Predictions of a model fitted to DFT for real and hypothetical materials (not first-principles results):

1. triclinic Sr11Ca3V13Cr2O40 [P1, no. 1]: ML-r2SCAN+U formation energy from the elements -2.9 eV atom⁻¹
2. LiNi2PdPt2 [P4/mmm]: ML-r2SCAN formation energy from the elements -0.2 eV atom⁻¹
3. trigonal Ni-Ru-Pt compound NiRuPt4 [P3m1, no. 156]: ML-r2SCAN formation energy from the elements 0.0 eV atom⁻¹
4. rhombohedral chromium vanadium fluoride Cr3V2F9 [R-3c, no. 167]: ML-r2SCAN+U formation energy from the elements -2.7 eV atom⁻¹
5. hexagonal Ti2Fe5SiNi4B4 [P-62m, no. 189]: ML-r2SCAN formation energy from the elements -0.4 eV atom⁻¹
6. orthorhombic Ga2Si6Ge3PN15 [P2221, no. 17]: ML-r2SCAN formation energy from the elements -0.8 eV atom⁻¹
7. cubic (CO)(PF6) [Pa-3, no. 205]: ML-r2SCAN+rVV10 formation energy from the elements -2.2 eV atom⁻¹
8. trigonal Ge5OSe4 [P-3, no. 147]: ML-r2SCAN formation energy from the elements -0.4 eV atom⁻¹